Surrogate-model predictions

Calculations on GdSb(100) [Fm-3m]/CdTe(110) [F-43m] with ML-r2SCAN+rVV10 (remark: this method failed a lab check: work of separation) yield an interface separation energy of 0.76 J/m2.
With ML-r2SCAN+rVV10, we obtain for NiAl(110) [Pm-3m]/CdAs2(100) [I4122] (remark: this method failed a lab check: work of separation) an interface separation energy of 1.4 J/m2.
Calculations on NbGa3(101) [I4/mmm]/Ag2O(100) [Pn-3m] with ML-r2SCAN+rVV10 (remark: this method failed a lab check: work of separation) yield an interface separation energy of 3.4 J/m2.
With ML-r2SCAN+rVV10, we obtain for SrNb2O6(010) [P21/c]/BiOF(001) [P4/nmm] an interface separation energy of 0.94 J/m2.
Calculations on V3B4(001) [Immm]/NiMnSb(111) [F-43m] with ML-r2SCAN+rVV10 yield an interface separation energy of 3.89 J/m2.
With ML-r2SCAN+rVV10, we obtain for Pm-3m AuZn(110) on P63/mmc Tc(10-11) an interface separation energy of 3.75 J/m2.
Calculations on Ni5Ge3(100) [C2]/TmIn3(100) [Pm-3m] with ML-r2SCAN+rVV10 yield an interface separation energy of 3.03 J/m2.
Calculations on TiO(20-1) [C2/m]/In(001) [I4/mmm] with ML-r2SCAN+rVV10 yield an interface separation energy of 1.52 J/m2.
With ML-r2SCAN+rVV10, we obtain for TiH2(101) [I4/mmm]/Hf2Si(101) [I4/mcm] an interface separation energy of 2.38 J/m2.
Calculations on P-3m1 Sb2Te(0001) on P63/mmc Ru(0001) with ML-r2SCAN+rVV10 yield an interface separation energy of 2.1 J/m2.
With ML-r2SCAN+rVV10, we obtain for HfMo2(110) [Fd-3m]/C(110) [Fd-3m] (remark: this method failed a lab check: work of separation) an interface separation energy of 5.15 J/m2.
Calculations on the Ni2B(101)/Cu(001) interface with ML-r2SCAN+rVV10 (remark: this method has passed no lab check, and failed one on pairs that react) yield a work of interfacial separation per unit area of 3.87 J/m2.